Estimated by a model fitted to DFT

The Re_Zr-V_Zr complex in m-zirconium(IV) oxide was studied in surrogate HSE06 hybrid DFT (remark: shallow levels aren't counted), where its trap depth E_c − E_t (3-/4-) equals 0.67 eV. Al on Ga's site next to O on As's site in zinc-blende GaAs (F-43m) was studied in ML-estimated HSE06 hybrid DFT (remark: shallow levels aren't counted), where its trap depth E_c − E_t (+/-) equals 0.46 eV. Al on Zn's site next to Si on Se's site in zinc-blende ZnSe (F-43m) was studied in surrogate HSE06 hybrid DFT (remark: shallow levels aren't counted), where its trap depth E_c − E_t (+/0) equals 1.84 eV. The Bi_Si-Co_i complex in diamond cubic elemental silicon was studied in ML-HSE06 hybrid DFT (remark: shallow levels aren't counted), where its trap depth E_c − E_t (+/0) equals 0.31 eV. Within ML-estimated HSE06 hybrid DFT, the C_N-Te_N complex in wurtzite gallium mononitride (P6_3mc, #186) (remark: shallow levels aren't counted) is found to have a trap depth E_c − E_t (2+/+) of 2.52 eV. Within ML-HSE06 hybrid DFT, the Co_C-V_C complex in 4H-carborundum (remark: shallow levels aren't counted) is found to have a trap depth E_c − E_t (3+/2+) of 2.86 eV. Within surrogate HSE06 hybrid DFT, the In_Hf-Cr_i complex in orthorhombic hafnium(IV) oxide (Pca2_1, #29) (remark: shallow levels aren't counted) is found to have a trap depth E_c − E_t (2+/+) of 3.71 eV. Re on Sn's site next to a vacancy of O in rutile SnO2 was studied in surrogate HSE06 hybrid DFT (remark: shallow levels aren't counted), where its trap depth E_c − E_t (5+/4+) equals 1.83 eV. Within ML-HSE06 hybrid DFT, the Be_Hf-Na_Hf complex in monoclinic hafnium zirconate (Pc, #7) (an ordered alloy) (remark: shallow levels aren't counted) is found to have a trap depth E_c − E_t (2-/3-) of 3.85 eV. Within ML-estimated HSE06 hybrid DFT, Si on C's site next to vanadium (V, which isn't a vacancy) on C's site in C (Fd-3m) (remark: shallow levels aren't counted) is found to have a trap depth E_c − E_t (+/0) of 2.69 eV. The La_In-V_In complex in bixbyite diindium trioxide (Ia-3, #206) was studied in ML-predicted HSE06 hybrid DFT (remark: shallow levels aren't counted), where its trap depth E_c − E_t (+/0) equals 1.62 eV. Within ML-predicted HSE06 hybrid DFT, the N_O-W_Ga complex in β-gallium sesquioxide (C2/m, #12) (remark: shallow levels aren't counted) is found to have a trap depth E_c − E_t (+/0) of 1.25 eV. Within ML-HSE06 hybrid DFT, the Al_Si-K_Si complex in beta-trisilicon tetranitride (P6_3/m, #176) (remark: shallow levels aren't counted) is found to have a trap depth E_c − E_t (-/2-) of 4.02 eV. The La_Hf-Te_O complex in hafnon (hafnium(IV) silicate) was studied in surrogate HSE06 hybrid DFT (remark: shallow levels aren't counted), where its trap depth E_c − E_t (2+/+) equals 6.06 eV. Within surrogate HSE06 hybrid DFT, the Zn_Al-N_i complex in alpha-aluminum(III) oxide (remark: shallow levels aren't counted) is found to have a trap depth E_c − E_t (2+/+) of 7.23 eV. The Sn_Al-Ni_i complex in 2H-aluminium nitride was studied in ML-predicted HSE06 hybrid DFT (remark: shallow levels aren't counted), where its trap depth E_c − E_t (3+/2+) equals 5.2 eV.